Calculated results with some random noise added

{"formula": "monoclinic ZrO2", "case": "interstitial F atom and a single Ge atom replacing Zr on neighbouring sites", "xc": "approximate HSE06", "remark": "Ge_Zr–F_i can rearrange into a lower defect; F_i can rearrange into a lower defect", "energy lowering upon pairing, Ge_Zr(-2) + F_i(-1) → Ge_Zr–F_i(-3) [eV]": 0.31}
{"formula": "zinc-blende ZnS", "case": "Al_Zn substitutional defect and Ag substituting for Zn on neighbouring sites", "xc": "approximate HSE06", "binding energy (positive if they attract) (Ag_Zn(-1) + Al_Zn(+1) → Ag_Zn–Al_Zn(0)) [eV]": 0.68}
{"formula": "bulk 2H-WSe2", "case": "Nb on W's site next to O on Se's site", "xc": "approximate HSE06", "binding energy with the Fermi level at mid-gap [eV]": -0.08}
{"formula": "zinc-blende GaAs", "case": "As on Ga's site next to S on As's site", "xc": "approximate HSE06", "binding energy (positive if they attract) (between neutral defects) [eV]": 1}
{"formula": "beta-Ga2O3", "sg": "C2/m", "case": "nearest-neighbor pair of Mg replacing a Ga atom and a Ge_Ga substitution", "xc": "approximate HSE06", "binding energy (positive if they attract) (Ge_Ga(+1) + Mg_Ga(0) → Ge_Ga–Mg_Ga(+1)) [eV]": -0.08}
{"formula": "monoclinic HfO2", "case": "Al on Hf's site next to La on Hf's site", "xc": "approximate HSE06", "remark": "the host may rearrange around Al_Hf–La_Hf(0)", "E_B (neutral) [eV]": 1.98}
{"formula": "diamond cubic Si", "sg": "Fd-3m", "case": "first-neighbour pair formed by the H_i defect and Au substituting for Si", "xc": "approximate HSE06", "association energy for Au_Si(0) + H_i(+1) → Au_Si–H_i(+1) [eV]": 0.95}
{"formula": "2H-WS2", "sg": "P63/mmc", "case": "nearest-neighbor pair of nitrogen on the sulfur site and a C_S substitution", "xc": "approximate HSE06", "remark": "C_S–N_S(-2) has its parts in two layers", "binding energy (positive if they attract) (C_S(-1) + N_S(-1) → C_S–N_S(-2)) [eV]": 0.28}
{"formula": "zinc-blende InP", "sg": "F-43m", "case": "C on P's site next to O on P's site", "xc": "approximate HSE06", "neutral-state association energy [eV]": 1.35}
{"formula": "rutile GeO2", "case": "As on Ge's site next to Sb on Ge's site", "xc": "approximate HSE06", "binding energy of the +2 complex [eV]": -0.49}
{"formula": "InGaZnO4", "sg": "P2/m", "case": "Ga on Zn's site next to N on O's site, an ordered alloy", "xc": "approximate HSE06", "neutral binding energy [eV]": 2.03}
{"formula": "wurtzite GaN", "case": "complex of N at an interstitial site and Sc occupying one Ga site at nearest-neighbour separation", "xc": "approximate HSE06", "binding energy (positive if they attract) (Sc_Ga(0) + N_i(+2) → Sc_Ga–N_i(+2)) [eV]": 0.35}